These calculated values have been blurred a little, so none is exact

With approximate r2SCAN, we obtain for mobile interstitial N in charge state +3 in In2O3 (space group Ia-3) (bixbyite) a kinetic barrier to long-range diffusion (in all three dimensions) of 1.02 eV.
With approximate HSE06, we obtain for the F_O-V_O pair, q = +1 in polar orthorhombic HfO2 (remark: At the highest saddle the closed shell isn't the lowest electronic state; If the spin changes on the way, to 2 unpaired electrons, the barrier in r2SCAN could be as low as 2.42 eV; If the spin changes on the way, to 2 unpaired electrons, the barrier in HSE06 could be as low as 2.57 eV; In r2SCAN, in the smaller cell, this record's own spin lies at only 1.73 eV at the highest saddle of the path with 2 unpaired electrons) a migration enthalpy (along [0 0 1]) of 2.85 eV.
With approximate r2SCAN, we obtain for the +2 state of S(i) in Al2O3 (corundum) a migration barrier (in all three dimensions) of 2.75 eV.
Calculations on Pt(i) in the 0 charge state in SiO2 (space group P3221) (α-quartz) with approximate HSE06 yield a migration barrier (along [0 0 1]) of 0 eV.
With approximate r2SCAN, we obtain for the -1 state of Bi substituting Si and migrating via a Si vacancy in Si (diamond-cubic, unpaired electrons: 2) (remark: If the spin changes on the way, to 0 unpaired electrons, the barrier in r2SCAN could be as low as 1.65 eV; If the spin changes on the way, to 0 unpaired electrons, the barrier in HSE06 could be as low as 1.52 eV) a hopping barrier for long-range diffusion (in all three dimensions) of 1.99 eV.
Calculations on migration of interstitial Ca in ZnSe (space group F-43m) (zinc-blende, charge +2) with approximate HSE06 yield a migration energy (in all three dimensions) of 0.93 eV.
With approximate HSE06, we obtain for Mn interstitial in charge state +2 in zinc-blende GaAs (unpaired electrons: 5) an activation energy for migration (in all three dimensions) of 0.37 eV.
Calculations on the +5 state of Sb interstitial in Hf0.5Zr0.5O2 in hafnia's polar orthorhombic form, with Hf and Zr in alternate (001) planes with approximate HSE06 (remark: The r2SCAN search in the smaller supercell gave a path whose top lies 0.3 eV above this path's highest saddle in that same cell; In r2SCAN the search met a form with two or more host atoms on other elements' sites, 2.4 eV under the path's top) yield a long-range migration barrier (within the (0 1 0) plane) of 3.02 eV.
Calculations on interstitial Sn atoms [0] in AlN (space group P63mc) (wurtzite) with approximate HSE06 (remark: r2SCAN's barrier changed by +0.33 eV from the smaller supercell to the larger, so it may not be converged in the cell's size) yield a hopping barrier for long-range diffusion (within the (0 0 1) plane) of 0.97 eV.
Calculations on the 0 state of interstitial He atoms in Si2N2O (space group Cmc21) (orthorhombic) with approximate r2SCAN yield a diffusion barrier (along [0 0 1]) of 0.46 eV.
Calculations on interstitial Ru diffusion in ZnO (space group P63mc) (wurtzite, charge +3, unpaired electrons: 1) with approximate r2SCAN (remark: The search reached its limit of time before it had tried every likely hop, so a lower path is likelier than usual) yield a migration barrier (in all three dimensions) of 1.35 eV.
With approximate r2SCAN, we obtain for Ar atom at an interstitial site carrying total charge 0 in Sc2O3 (space group Ia-3) (bixbyite) a migration barrier (in all three dimensions) of 2.71 eV.
With approximate r2SCAN, we obtain for Ar on interstitial sites in the 0 charge state in BN (space group F-43m) (zinc-blende) a migration enthalpy (in all three dimensions) of 0.93 eV.
Calculations on the 0 state of Ar_int in monoclinic ZrO2 with approximate r2SCAN yield a migration barrier (within the (1 0 0) plane) of 1.86 eV.
Calculations on Pt migration by the interstitial mechanism in InGaAs2 (space group P-4m2) (ordered zinc-blende, charge +1, unpaired electrons: 1) with approximate r2SCAN (remark: The search reached its limit of time before it had tried every likely hop, so a lower path is likelier than usual) yield a diffusion barrier (at least along [1 -1 0]) of 0.75 eV.
With approximate r2SCAN, we obtain for substitutional F on the O sublattice diffusing with a O vacancy, q = +3 in TiO2 (rutile) (remark: The guest and the vacancy have formal charges of one sign, so they may repel, and be kept together only by the definition) an energy barrier for diffusion (excluding formation) (in all three dimensions) of 1.6 eV.
With approximate r2SCAN, we obtain for W on the Al site paired with a Al vacancy in Al (space group Fm-3m) (fcc) a hopping barrier for long-range diffusion (in all three dimensions) of 2.63 eV.
Calculations on vacancy-mediated Ti diffusion in W (space group Im-3m) (bcc, on W's site, paired with a vacancy of W) with approximate r2SCAN yield an activation energy for migration (in all three dimensions) of 1.54 eV.
Calculations on Ge migration by the interstitial mechanism in SiC (space group F-43m) (3C, charge 0) with approximate r2SCAN yield a hopping barrier for long-range diffusion (in all three dimensions) of 1.9 eV.
Calculations on Ti in interstitial configuration with charge +4 in Ga2O3 (space group C2/m) (β-phase) with approximate r2SCAN yield an energy barrier for diffusion (excluding formation) (along [0 0 1]) of 0.71 eV.
Calculations on Al_C–V_C pair with charge -2 in diamond (unpaired electrons: 1) with approximate r2SCAN (remark: The r2SCAN search in the smaller supercell gave a path whose top lies 0.2 eV above this path's highest saddle in that same cell) yield an energy barrier for diffusion (excluding formation) (in all three dimensions) of 7.06 eV.
Calculations on interstitial Cr atoms with charge +2 in LaAlO3 (rhombohedral, unpaired electrons: 4) with approximate r2SCAN yield a kinetic barrier to long-range diffusion (in all three dimensions) of 2.08 eV.
Calculations on interstitial Sb atoms in charge state +1 in InP (zinc-blende) with approximate HSE06 yield a migration enthalpy (in all three dimensions) of 0.82 eV.
Calculations on In(i) [+1] in GaSb (zinc-blende) with approximate HSE06 yield a migration energy (in all three dimensions) of 1.56 eV.